Estimates for ideal, clean interfaces

Task: estimate the surrogate r2SCAN+rVV10 result for P4/mbm V3B2(110) on P6/mmm AlB2(0001).
Answer: work of separation (WoS) 5.88 J/m^2

Task: estimate the surrogate r2SCAN+rVV10 result for Pd(001) on YVO4(110) (zircon structure) (remark: this method failed a lab check: a work of adhesion's change between two substrates).
Answer: interfacial cleavage energy 0.98 J/m^2

Q: What does surrogate r2SCAN+rVV10 give for the tetragonal TiGa₃(001)/orthorhombic YGe(001) interface?
A: The work of separation (WoS) is 2.07 J/m^2.

Task: estimate the surrogate r2SCAN+rVV10 result for the cubic RuAl(111)/cubic GeTe(111) interface (remark: this method failed a lab check: work of separation).
Answer: work of separation (WoS) 3.34 J/m^2

Task: estimate the surrogate r2SCAN+rVV10 result for the orthorhombic YGe₃(001)/hexagonal YSi₂(101̄0) interface.
Answer: work of separation (WoS) 1.61 J/m^2

Task: estimate the surrogate r2SCAN+rVV10 result for the interface between Hf(0001) and CeO₂(110) (fluorite structure) (remark: this method failed a lab check: a work of adhesion's change between two substrates).
Answer: interfacial cleavage energy 3.29 J/m^2

Q: What does surrogate r2SCAN+rVV10 give for P6/mmm VB2(10-11) on Fm-3m Ni(110)?
A: The work of separation (WoS) is 4.02 J/m^2.

Q: What does surrogate r2SCAN+rVV10 give for the tetragonal TeO₂(110)/rhombohedral RbNdSe₂(0001) interface?
A: The work of separation (WoS) is 0.8 J/m^2.

Task: estimate the surrogate r2SCAN+rVV10 result for the β-DyH₂(110)/tetragonal ZrH₂(101) interface.
Answer: work of separation (WoS) 1.53 J/m^2

Q: What does surrogate r2SCAN+rVV10 give for the rhombohedral ZnGeO₃(0001)/cubic CuI(111)B interface?
A: The work of separation (WoS) is 0.44 J/m^2.

Q: What does surrogate r2SCAN+rVV10 give for the cubic LaZn(110)/hexagonal BaAgP(101̄0) interface (remark: this method failed a lab check: work of separation)?
A: The work of separation (WoS) is 1.21 J/m^2.

Task: estimate the surrogate r2SCAN+rVV10 result for the CsCl-type TiTc(111)/α-CaF₂(110) interface (remark: this method failed a lab check: work of separation).
Answer: work of separation (WoS) 1.16 J/m^2

Q: What does surrogate r2SCAN+rVV10 give for Pm-3m TaIr3(110) on P63/mmc Zr(10-10)?
A: The work of separation (WoS) is 5.69 J/m^2.

Task: estimate the surrogate r2SCAN+rVV10 result for P-62m Pt2Ge(10-11) on Pm-3m ZrIr3(110).
Answer: work of separation (WoS) 3.95 J/m^2

Task: estimate the surrogate r2SCAN+rVV10 result for the interface between Ag(001) and C(0001) (graphite structure) (remark: this method failed its lab check).
Answer: interfacial cleavage energy 0.45 J/m^2

Q: What does surrogate r2SCAN+rVV10 give for the Fe2P-type Pd₂Si(112̄1)/rhombohedral LiCoO₂(0001) interface (remark: this method failed a lab check: work of separation)?
A: The work of separation (WoS) is 1 J/m^2.